* IrTe2 contact on Ge(001): ML-r2SCAN with HSE06 band edges (remark: this method failed a lab check) electron barrier 0.64 eV
* Nb3Sn contact on GaN(0001): ML-r2SCAN with HSE06 band edges (remark: this method failed a lab check) electron barrier 0.68 eV